Q: What does ML-r2SCAN with HSE06 band edges give for a Mg dopant on an In site (Mg(In)) in Cu₂InGaO₄ (P3̄m1) (in the growth that favours it most) (remark: further charges may be stable)?
A: The E_form (EF at midgap) is -0.2 eV.

Task: estimate the ML-r2SCAN+rVV10 with HSE06 band edges result for a vacant S site (Va(S)) in MgIn₂Te₂S₂ (R3̄m) (in the growth that favours it most) (remark: further charges may be stable).
Answer: E_form (EF at midgap) 1.1 eV

Q: What does ML-r2SCAN+rVV10 with HSE06 band edges give for an Al dopant on a Zr site (Al(Zr)) in beta-ZrNBr (in the growth that favours it most) (remark: further charges may be stable)?
A: The E_form (EF at midgap) is 2.0 eV.

Task: estimate the ML-r2SCAN with HSE06 band edges result for interstitial Cu in P2O5 (Fdd2) (in the growth that favours it most) (remark: further charges may be stable).
Answer: E_form (EF at midgap) 1.5 eV

Q: What does ML-r2SCAN with HSE06 band edges give for a native Hf interstitial (Hfᵢ) in Sr₂Hf₇O₁₆ (R3̄) (in the growth that favours it most) (remark: further charges may be stable)?
A: The E_form (EF at midgap) is 0.7 eV.

Q: What does an ML model of the study of a defect (r2SCAN, against HSE06's band edges) give for Zn in an interstitial position (Znᵢ) in Al₈Si₂SnGeS₁₁ (Pa3̄) (remark: further charges may be stable)?
A: The defect formation energy E_f (EF at midgap, most favorable chemical potentials) is 1.5 eV.

Task: estimate the ML-r2SCAN with HSE06 band edges result for a Ti dopant on a Ge site (Ti(Ge)) in Ca₂Ge₃O₈ (C2/m) (in the growth that favours it most) (remark: further charges may be stable).
Answer: E_form (EF at midgap) 0.2 eV

Task: estimate the ML-r2SCAN with HSE06 band edges result for an Al dopant on a Mg site (Al(Mg)) in MgF₂ (P4₂/mnm) (in the growth that favours it most) (remark: further charges may be stable).
Answer: E_form (EF at midgap) -1.5 eV

Q: What does ML-r2SCAN with HSE06 band edges give for antisite Sc on the Ge sublattice (Sc(Ge)) in pyrochlore Sc₂Ge₂O₇ (in the growth that favours it most) (remark: further charges may be stable)?
A: The E_form (EF at midgap) is 1.3 eV.

Q: What does ML-r2SCAN with HSE06 band edges give for Mg on Al's site in La2YAlO6 (P21/c) (in the growth that favours it most) (remark: further charges may be stable)?
A: The E_form (EF at midgap) is -1.1 eV.

Q: What does ML-r2SCAN+rVV10 with HSE06 band edges give for a vanadium dopant on a Ge site in GeS₂ (P4₂/nmc) (in the growth that favours it most) (remark: further charges may be stable)?
A: The E_form (EF at midgap) is 0.9 eV.

Task: estimate the ML-r2SCAN+rVV10 with HSE06 band edges result for Ag on Zn's site in BaZnRuSe2S2 (Ama2) (in the growth that favours it most) (remark: further charges may be stable).
Answer: E_form (EF at midgap) 0.4 eV

Task: estimate the ML model of the study of a defect (r2SCAN, against HSE06's band edges) result for interstitial H in BaSr4Ca11O16 (I4/mmm) (remark: further charges may be stable).
Answer: defect formation energy E_f (EF at midgap, most favorable chemical potentials) 1.0 eV

Task: estimate the ML-r2SCAN+rVV10 with HSE06 band edges result for a vacant Te site (Va(Te)) in SiTe (C2/m) (in the growth that favours it most) (remark: further charges may be stable).
Answer: E_form (EF at midgap) 1.9 eV

Task: estimate the ML-r2SCAN with HSE06 band edges result for Ge on Nb's site in GeNb3O8 (P21/c) (in the growth that favours it most) (remark: further charges may be stable).
Answer: E_form (EF at midgap) 0.5 eV

Q: What does ML-r2SCAN with HSE06 band edges give for an As dopant on a P site (As(P)) in Li₄SrP₂ (R3̄m) (in the growth that favours it most) (remark: further charges may be stable)?
A: The E_form (EF at midgap) is 0.0 eV.

Task: estimate the ML model of the study of a defect (r2SCAN, against HSE06's band edges) result for interstitial Rb in LaVON2 (P1) (remark: further charges may be stable).
Answer: defect formation energy E_f (EF at midgap, most favorable chemical potentials) 7.4 eV

Q: What does ML-r2SCAN with HSE06 band edges give for Na on Zn's site in Bi6ZnO7(PO4)2 (C2) (in the growth that favours it most) (remark: further charges may be stable)?
A: The E_form (EF at midgap) is 0.3 eV.

Task: estimate the ML-r2SCAN with HSE06 band edges result for a vacant S site (Va(S)) in In₅Ag₁₀Sb₃P₂S₂₀ (P3) (in the growth that favours it most) (remark: further charges may be stable).
Answer: E_form (EF at midgap) 0.9 eV

Q: What does ML-r2SCAN+rVV10 with HSE06 band edges give for Li on Zn's site in Zr3Mn2Be2Zn4Se14 (Imm2) (in the growth that favours it most) (remark: further charges may be stable)?
A: The E_form (EF at midgap) is 0.1 eV.

Q: What does ML-r2SCAN+rVV10 with HSE06 band edges give for a vacant In site (Va(In)) in Ba₂Sr₂V₆In₄MoSe₂₄ (C2/c) (in the growth that favours it most) (remark: further charges may be stable)?
A: The E_form (EF at midgap) is 1.4 eV.

Task: estimate the ML-r2SCAN with HSE06 band edges result for Cl on O's site in HfNb3O6 (R-3) (in the growth that favours it most) (remark: further charges may be stable).
Answer: E_form (EF at midgap) 1.7 eV

Q: What does ML-r2SCAN with HSE06 band edges give for H in an interstitial position (Hᵢ) in Mg₂SiO₄ (Imma) (in the growth that favours it most) (remark: further charges may be stable)?
A: The E_form (EF at midgap) is 1.8 eV.

Q: What does ML-r2SCAN+rVV10 with HSE06 band edges give for a vacant Sr site (Va(Sr)) in SrGa₂Cu₂Se₄ (Pm) (in the growth that favours it most) (remark: further charges may be stable)?
A: The E_form (EF at midgap) is 0.2 eV.